Throughout this document, values are a machine-learned model's estimates of what the named functional would produce, not calculations or measurements. Some random noise has been added.

When the vacancy-centred AsTe2V cluster in germanium is treated with estimated HSE06, the vacancy-dopant cluster binding energy (amount by which the neutral cluster lies below all its isolated neutral parts) is 6.3 eV.
This section concerns a substitutional Se atom at the buried interface of scandium monosilicide (CrB type)-covered SiGe(110) (remark: an idealized interface), whose segregation energy per dopant atom in estimated r2SCAN is -3.2 eV.
Method: estimated r2SCAN; property: best-site segregation energy (interface minus semiconductor interior); structure: an interface between a-SiO2 and silicon(001) containing the Zr_i defect (remark: an idealized interface; a learned potential made the glass); value: -0.1 eV.
Our estimated r2SCAN estimate of the relaxed separation work (lower of the values for leaving the impurity on the film or on the substrate) for bismuth(0001) on osmium diboride (110) (ruthenium diboride type) with 11.9 atoms of B per square nanometre trapped beneath the film (remark: not checked against measurements) is about 0.7 J/m².
Applied to Pd on Ge's site next to interstitial Al in zinc-blende SiGe (F-43m, an ordered alloy), estimated HSE06 gives the binding energy E_b (energy cost of separating the pair) for neutral pair from neutral constituents as about 2.45 eV.
For silicon containing a single Ru interstitial attached to the In4V complex, the interstitial detachment energy (cost of moving the added interstitial far from the cluster, all species neutral) at the estimated HSE06 level of theory is 1.8 eV.
Applied to Zr at an interstitial site where rhodium germanide meets silicon(001) (remark: an idealized interface), estimated r2SCAN gives the minimum segregation energy (interface minus semiconductor interior, at the most favourable site) as -3.00 eV.
Estimated HSE06 predicts the binding energy (positive if they attract) (between neutral defects) for H on O's site next to interstitial Hf in HfSiO4 (I41/amd) to be 2.2 eV.
In this work, the relaxed work of separation (cost per unit area of detaching the film, with the impurity on the more favourable face) for C-terminated tungsten carbide (0001) (tungsten carbide type) covered first with a sheet density of 9.8e14 N atoms per cm² and then with copper(001) (remark: this method has passed no lab check, and failed one on pairs that react) at the estimated r2SCAN+rVV10 level is 2.8 J/m².
Next is the B interstitial held at the In2V complex in α-germanium (remark: all defects neutral), where estimated HSE06 puts the incremental interstitial binding energy at about 4.3 eV.
For reference, the estimated r2SCAN segregation energy (energy change on moving the dopant from inside the semiconductor to its most stable interface site) for substitutional Te on the Si site at the silicon(110) face beneath a layer of V3Ge (remark: an idealized interface) is -2.0 eV.
Applied to nickel(111) on PtCoO2(01-12) (delafossite type) with B at a dose of 7.2e14 cm^-2 trapped beneath the film (remark: this method has passed no lab check, and failed one on pairs that react), estimated r2SCAN+rVV10 gives the relaxed separation work as about 2.5 J/m².
In the case of a nearest-neighbor Wᵢ–Y_Si pair in zincblende Si₀.₅Ge₀.₅ (compositionally ordered alloy), the E_bind (positive means attraction) for neutral defects from estimated HSE06 is about 2.0 eV.
The estimated r2SCAN segregation energy (negative when the best interface site is more stable than a site inside the semiconductor) for an interface between europium and silicon(001) containing substitutional Bi (remark: an idealized interface) is -1.26 eV.
Next is W at an interstitial site placed at the a-HfSiO4-on-silicon(001) interface (remark: an idealized interface; a learned potential made the glass), where estimated r2SCAN puts the interface segregation energy (lowest-energy interface site minus semiconductor bulk site) at about 0.4 eV.
The work of separation (relaxed, with the impurity staying on whichever surface gives the lower energy) that estimated r2SCAN assigns to an interface holding 0.90 ML of C between rhodium(111) and molybdenum mononitride (10-11) (δ-MoN type) (remark: not checked against measurements) is 2.5 J/m².
